Formula  Symmetry  Method  Result
LiI<sub>3</sub>  P2/c  ML-HSE06 hybrid DFT  estimated least direct gap 2.15 eV
MgBeS2  R3m  ML-r2SCAN meta-GGA  highest longitudinal phonon frequency at gamma 592 cm-1
La<sub>3</sub>Mg<sub>3</sub>Zn<sub>2</sub>Ir<sub>8</sub>  P3  ML-r2SCAN meta-GGA  universal anisotropy index 0.36
ZrNi2P5  P1  ML-r2SCAN meta-GGA  elastic constant (C66) 78.4 GPa